compound & space group & case & method & remark & result \\
\hline
Ca$_2$SnO$_2$S$_2$(20$\bar{1}$) & C2/m, no. 12 & from the bulk band edges & ML-HSE & - & ionization energy 5.40 eV \\
Al$_2$Ag(0001) & P6$_3$/mmc, no. 194 & - & ML-r²SCAN+rVV10 & - & work function 4.26 eV \\
amorphous Sb31Ge19Se50 & - & - & ML-r²SCAN with HSE06's shift & a learned potential made the glass; this method failed a lab check & estimated Tauc gap 0.89 eV \\
Ir host with V solute at T = 450 K & - & - & ML-r²SCAN & - & free energy of segregation to grain boundaries -0.15 eV \\